## P21/m Ir4Si5(001) on R-3m KLaO2(0001)
ML-r²SCAN+rVV10 with HSE06 band edges results
remark: this method failed a lab check
electron barrier: 4.43 eV